Surrogate-model predictions

1. cubic BAs (F-43m), Al on B's site next to Te on As's site: ML-estimated HSE06 binding energy for Al_B(0) + Te_As(+1) → Al_B–Te_As(+1) -0.03 eV
2. diamond cubic Si (Fd-3m), complex of Se occupying one Si site and the F interstitial at nearest-neighbour separation: ML-estimated HSE06 binding energy (positive if they attract) (Se_Si(0) + F_i(+1) → Se_Si–F_i(+1)) 1.49 eV
3. bulk 2H-MoS2, Re_Mo substitution paired with an extra, interstitial Cu atom: ML-estimated HSE06 binding energy with pair and constituents neutral 0.47 eV
4. rhombohedral LaAlO3 (R-3c), one Sc atom in place of a host La atom with Se on the O sublattice as its nearest neighbour: estimated HSE06 energy gain upon Sc_La(0) + Se_O(+2) → Sc_La–Se_O(+2) 0.71 eV
5. zinc-blende SiGe (F-43m), first-neighbour pair formed by Au occupying one Ge site and a single Si vacancy, an ordered alloy: ML-HSE06 binding energy with pair and constituents neutral 1.73 eV
6. wurtzite AlN, one Mo atom in place of a host Al atom next to one Sr atom in place of a host Al atom: ML-predicted HSE06 equilibrium binding energy at the valence band's top -0.43 eV
7. wurtzite GaN, Hf_Ga-Zr_Ga complex: surrogate HSE06 fixed-charge binding energy for Hf_Ga(+1) + Zr_Ga(+1) + e⁻ → Hf_Ga–Zr_Ga(+1) -0.19 eV
8. BN (F-43m), Al_B-F_i complex: ML-estimated HSE06 binding energy when E_F lies at the valence band's top 0.55 eV
9. cubic Y2O3 (Ia-3), F at an O site beside C on the O site: ML-HSE06 neutral binding energy 2.33 eV
10. MgO (Fm-3m), nearest-neighbor pair of N on the O site and As on the Mg site: ML-estimated HSE06 binding energy of the pair in charge state +1 2.56 eV
11. α-Al2O3, extra, interstitial K atom beside interstitial H: ML-HSE06 charge-conserving binding energy for H_i(+1) + K_i(+1) → H_i–K_i(+2) -0.1 eV
12. bixbyite In2O3, S at an O site paired with a W_In substitution: ML-predicted HSE06 binding energy (positive if they attract) (Fermi level at the conduction band's bottom) -0.03 eV
13. zinc-blende CdTe (F-43m), carbon on the tellurium site next to a P_Cd substitution: ML-HSE06 binding energy, neutral complex from neutral partners 1.37 eV
14. orthorhombic Si2N2O, nearest-neighbour configuration of a single Cu interstitial and one Hf atom in place of a host Si atom: ML-predicted HSE06 charge-conserving binding energy for Hf_Si(-2) + Cu_i(-1) → Hf_Si–Cu_i(-3) -0.09 eV
15. β-Si3N4 (P63/m), complex of phosphorus substituting for nitrogen and a Be_i interstitial: ML-HSE06 binding energy of the pair in charge state -2 1.29 eV
16. β-Ga2O3 (C2/m), substitutional Fe on the Ga site directly beside a single Sr atom replacing Ga: estimated HSE06 Fermi-level-dependent binding energy at the host's own trapped hole's level 0.21 eV
17. zinc-blende GaSb (F-43m), substitutional Nb on the Ga sublattice next to a H_i interstitial: ML-estimated HSE06 Fermi-level-dependent binding energy at mid-gap 0.3 eV
18. polar orthorhombic HfO2, complex of Si occupying one O site and the Re-on-Hf substitution at nearest-neighbour separation: ML-HSE06 fixed-charge binding energy (q = 0) 1.97 eV
19. 4H-SiC, nearest-neighbour pair of Na on the Si sublattice and one Si atom in place of a host C atom: ML-predicted HSE06 stabilization energy of the pair in Na_Si(-1) + Si_C(0) → Na_Si–Si_C(-1) 1.28 eV
20. zinc-blende InP, nearest-neighbour pair of Cl at an interstitial site and O occupying one P site: ML-estimated HSE06 binding energy when E_F lies at mid-gap 1.16 eV
21. Ge-I, F_Ge substitution next to substitutional Pt on the Ge sublattice: ML-HSE06 binding energy evaluated at the valence band's top 1.48 eV
22. monoclinic ZrO2, substitutional Be on the Zr sublattice paired with substitutional In on the Zr sublattice: ML-HSE06 binding energy of the neutral pair 1.21 eV
23. rutile SnO2 (P42/mnm), nearest-neighbour pair of a single C atom replacing O and an extra Mn atom between lattice sites: ML-predicted HSE06 binding energy associated with C_O(+2) + Mn_i(+3) → C_O–Mn_i(+5) -0.65 eV
24. zinc-blende GaAs (F-43m), C on As's site next to Sc on Ga's site: estimated HSE06 binding energy for E_F pinned at mid-gap 0.19 eV
25. bulk 2H-WS2, single In atom replacing W adjacent to Sb on the W sublattice: estimated HSE06 charge-conserving binding energy for In_W(-1) + Sb_W(-1) + h⁺ → In_W–Sb_W(-1) -0.21 eV
26. alpha-quartz SiO2 (P3221), complex of a single Re atom replacing Si and interstitial F at nearest-neighbour separation: ML-predicted HSE06 binding energy (attraction positive) for Re_Si(-1) + F_i(-1) → Re_Si–F_i(-2) -0.24 eV
27. quartz-type GeO2, Ta_Ge-Te_O complex: ML-predicted HSE06 binding energy (attraction positive) for Ta_Ge(+1) + Te_O(0) → Ta_Ge–Te_O(+1) 0.25 eV
28. bixbyite Sc2O3, As_Sc substitution paired with a hydrogen atom at an interstitial site: surrogate HSE06 fixed-charge binding energy (q = +3) 0 eV
29. bulk 2H-WSe2, barium substituting for tungsten paired with substitutional silicon on the tungsten sublattice: surrogate HSE06 binding energy (positive if they attract) (Ba_W(-1) + Si_W(-1) → Ba_W–Si_W(-2)) 0.99 eV
30. cubic GaP, O on P's site next to Ti on Ga's site: estimated HSE06 reaction energy gain for O_P(+1) + Ti_Ga(+1) → O_P–Ti_Ga(+2) 0.02 eV
31. In0.5Ga0.5As, with In and Ga in alternate (001) planes (the real alloy is mostly random), S at a site normally held by As with an extra F atom between lattice sites as its nearest neighbour: ML-estimated HSE06 energy lowering upon pairing, S_As(+1) + F_i(-1) → S_As–F_i(0) 0.51 eV
32. C (Fd-3m), Cl on C's site next to Si on C's site: ML-HSE06 binding energy (positive if they attract) (Cl_C(0) + Si_C(0) → Cl_C–Si_C(0)) 0.44 eV